At the ML-DFT-HSE06 level, the (0001) facet of TaPaRb2O6 in P63/mmc (from the bulk band edges) shows an ionization energy of 4.61 eV.